Estimates for ideal, clean interfaces

compound  functional  remark  result
Cu(001)/CaWO₄(001) interface  surrogate r2SCAN+rVV10  this method failed a lab check: a work of adhesion's change between two substrates  interface separation energy 0.63 J m-2
NbIr(100) [P4/mmm] on a CaTi₂O₄(001) [Cmcm] substrate  surrogate r2SCAN+rVV10  -  work of separation per unit area 2.52 J m-2